Zr2SiN4 in P-4m2, #115 was studied in ML-DFT (PBEsol), where its G-modulus equals 127 GPa.